Machine-learning estimates, not calculations

With surrogate HSE06, we obtain for a nearest-neighbor pair of interstitial O and Sb substituting for Si in 4H-SiC (remark: shallow levels aren't counted) a transition level above valence band (+1/-1) of 1.99 eV.
With ML-HSE06, we obtain for a nearest-neighbor pair of a nitrogen interstitial and a beryllium interstitial in monoclinic HfO2 (remark: shallow levels aren't counted) a +1/-1 level, VBM-referenced of 3.1 eV.